Surrogate-model predictions

| Crystal | Symmetry | Case | Theory | Remark | Result |
|---|---|---|---|---|---|
| silicon | - | interstitial N beside a Pt atom occupying a Si site | estimated HSE06 | - | binding energy of the complex formed via Pt_Si(-1) + N_i(0) → Pt_Si–N_i(-1) 1.62 eV |
| HfZrO4 | Pc | Na on the Hf sublattice directly beside H at an interstitial site, an ordered alloy | surrogate HSE06 | - | complex binding energy, Na_Hf(-1) + H_i(+1) → Na_Hf–H_i(0) 0.74 eV |
| 3C-SiC | - | vacancy-mediated Cu_Si (V_Si partner) in the +1 charge state | ML-predicted r2SCAN | - | long-range migration barrier 3.79 eV |
| zinc-blende GaP | F-43m | P vacancy directly beside the P monovacancy | ML-predicted HSE06 | shallow levels aren't counted | (+2/0) level measured from the valence band maximum 0.69 eV |
| m-HfO2 | - | extra, interstitial O atom beside P substituting for Hf | ML-HSE06 | shallow levels aren't counted | E(-1/-3) − E_VBM 4.48 eV |
| zinc-blende GaAs | - | niobium replacing a gallium atom beside boron on the gallium site | ML-HSE06 | - | neutral binding energy 0.07 eV |
| In0.5Ga0.5As, with In and Ga in alternate (001) planes (the real alloy is mostly random) | - | complex of Be at a site normally held by In and Na substituting for In at nearest-neighbour separation | ML-estimated HSE06 | shallow levels aren't counted | ε(-2/-3) above the valence band maximum 0.58 eV |
| rutile TiO2 | - | interstitial Cu atom and Al substituting for Ti side by side | ML-estimated HSE06 | shallow levels aren't counted | ε(+1/0) referenced to the valence band edge 1.84 eV |
| BN | - | interstitial Be atom, q = 0, hexagonal | estimated r2SCAN | - | diffusion barrier 0.27 eV |
| GaSb | F-43m | N migration by the interstitial mechanism, zinc-blende, charge -2 | surrogate r2SCAN | - | energy barrier for diffusion (excluding formation) 1.08 eV |
| InGaZnO4 | P2/m | nearest-neighbor pair of Ti in place of one Ga atom and a Re atom occupying a Zn site, an ordered alloy | surrogate HSE06 | shallow levels aren't counted | thermodynamic charge transition level (+4/+3) from the valence band 1.43 eV |
| orthorhombic Si2N2O | - | Cl on N's site next to N on O's site | ML-HSE06 | shallow levels aren't counted | thermodynamic charge transition level (+2/+1) from the valence band 0.43 eV |
| zinc-blende CdTe | F-43m | complex of Ti substituting for Cd and the Cd vacancy | surrogate HSE06 | shallow levels aren't counted | ε(0/-1) − E_V 1.35 eV |
| β-Ga2O3 | - | Ni on Ga's site next to interstitial Li | ML-HSE06 | shallow levels aren't counted | +1/0 level below the conduction band minimum 3.18 eV |
| hafnon (HfSiO4) | - | nearest-neighbor pair of Y in place of one Hf atom and P at a Hf site | ML-estimated HSE06 | - | binding energy (positive if they attract) (Fermi level at the conduction band's bottom) -0.69 eV |
| tetragonal rutile SnO₂ | - | barium at the tin position paired with an interstitial vanadium atom | estimated HSE06 | - | E_bind for neutral defects (energy released on pairing) 5.11 eV |
| zinc-blende SiGe | F-43m, #216 | fluorine in an interstitial position paired with a vanadium-on-germanium substitution, chemically ordered alloy | estimated HSE06 | shallow levels aren't counted | transition level above valence band (+2/0) 0.14 eV |
| alpha-Al2O3 | R-3c | Ag atom occupying an Al site paired with C in place of one O atom | ML-estimated HSE06 | - | binding energy (positive if they attract) (Ag_Al(-2) + C_O(-1) → Ag_Al–C_O(-3)) -0.76 eV |
| SiO2 | P3221 | interstitial Nb diffusion, α-quartz, charge +2 | estimated r2SCAN | - | migration barrier 0.6 eV |
| monoclinic ZrO2 | - | P-on-Zr substitution and a vacant O site side by side | ML-predicted HSE06 | shallow levels aren't counted | ε(+3/+1) measured down from the conduction band edge 1.62 eV |
| cubic Sc2O3 | - | F substituting for O next to Ge at a Sc site | ML-estimated HSE06 | shallow levels aren't counted | -2/-4 level below the conduction band minimum 0.19 eV |
| zinc-blende BAs | - | Au_int with charge +1 | ML-predicted HSE06 | - | kinetic barrier to long-range diffusion 1.18 eV |
| wurtzite ZnO | - | Ti on Zn's site next to Ti on Zn's site | surrogate HSE06 | - | complex binding energy, Ti_Zn(+1) + Ti_Zn(+2) → Ti_Zn–Ti_Zn(+3) -0.81 eV |
| alpha-GaN | - | K at a Ga site paired with an extra, interstitial Ga atom | surrogate HSE06 | - | binding energy (positive if they attract) (Fermi level at the valence band's top) 1.86 eV |